Estimates only: a machine-learned model predicted what each named method would give, and no value below is a calculation or measurement. Some random noise has been added.

With surrogate r2SCAN+rVV10, the relaxed work of adhesion for NiSi2(110) (fluorite structure) covered first with F impurities at 1.2e15 cm⁻² and then with V(110) (remark: this method has passed no lab check, and failed one on pairs that react) is 0.4 J/m².
The entry for one Pt atom in an interstitial position at the interface of Si(001) with an overlayer of RhGa (remark: an idealized interface) records the surrogate r2SCAN best-site segregation energy as -2.5 eV.
The relaxed adhesion energy (work per area to split the interface, minimized over which surface keeps the impurity) that surrogate r2SCAN+rVV10 assigns to Cu(111) on C40-type TaSi2(0001) with O at a dose of 2.5e14 cm^-2 between them (remark: this method has passed no lab check, and failed one on pairs that react) is 2.4 J/m2.
Next is an overlayer of CuAu(101) on tugarinovite-type MoO2(-101) with 7.4 Cr atoms per square nanometre at the buried interface (remark: this method has passed no lab check, and failed one on pairs that react), where surrogate r2SCAN+rVV10 puts the work of separation (relaxed, with the impurity staying on whichever surface gives the lower energy) at 1.9 J/m².
Note that the surrogate HSE06 binding energy for a single Si vacancy and a single Sc atom replacing Si side by side in SiO2 (remark: all defects neutral) is 2.5 eV.
Result for the Zn_Zr substitutional defect paired with substitutional Li on the Si site at nearest-neighbour distance in ZrSiO4 (I41/amd), surrogate HSE06 level, association energy (energy released on pairing, with all species neutral): -0.03 eV.
Next is Ru at an interstitial site directly beside one Y atom in place of a host W atom in bulk 2H-WS2, where surrogate HSE06 puts the neutral-state binding energy at 1.1 eV.
The surrogate HSE06 data give the complex binding energy (sum of the two neutral formation energies minus that of the neutral pair) for a complex of Ba occupying one Si site and Nb at a site normally held by Ge at nearest-neighbour separation in SiGe (F-43m) as 3.3 eV.
If surrogate r2SCAN+rVV10 is used for ThO2(111) (fluorite structure) covered first with 0.56 ML of C and then with Rh(111) (remark: this method failed a lab check: a work of adhesion's change between two substrates), the resulting work of separation (relaxed separated slabs minus the joined interface, per unit area, with the impurity on its preferred side) is 1.6 J/m2.
The surrogate HSE06 functional places the neutral-pair binding energy (positive when the pair is more stable than its separate neutral parts) for a defect pair in germanium with a substitutional Se atom next to a single C atom replacing Ge at 0.9 eV.
Going by surrogate r2SCAN, the work of separation (relaxed, with the impurity staying on whichever surface gives the lower energy) for the interface between Sn(100) and wurtzite-type ZnO(10-10) containing an amount of Cr equivalent to 1 ML (remark: not checked against measurements) should be 1.98 J/m².
Modelling an extra S atom between lattice sites at the boundary between SiGe(001) and a film of NiSi (remark: an idealized interface) with surrogate r2SCAN, one finds that the dopant segregation energy (best interface site relative to the semiconductor interior, negative if the interface is preferred) is -3.30 eV.
Question: For a defect pair in WS2 (P63/mmc) with a single P atom replacing S next to Zr at an interstitial site, what is the binding energy (energy released when two neutral defects form a neutral pair) in surrogate HSE06? Answer: 2.2 eV.
Note on one Ag atom in place of a host Si atom directly beside one Fe atom in place of a host Si atom in HfSiO4 (I41/amd): pair binding energy (energy of the isolated neutral defects minus that of the neutral pair) with surrogate HSE06 is 0.64 eV.
Our surrogate r2SCAN+rVV10 estimate of the work of separation after relaxation for the Os(0001)/rutile-type GeO2(110) junction incorporating S at a coverage of 1/2 ML (remark: this method failed a lab check: a work of adhesion's change between two substrates) is 0.6 J/m².
The surrogate r2SCAN number for the interfacial dopant segregation energy of one Zn atom in place of a host Si atom where ScP meets Si(001) (remark: an idealized interface) is -2.4 eV.
Surrogate HSE06 | the 1NN complex of the N_Si substitutional defect with the S_i defect in silicon | pair dissociation energy (energy needed to split the neutral pair into isolated neutral defects) | 2.6 eV
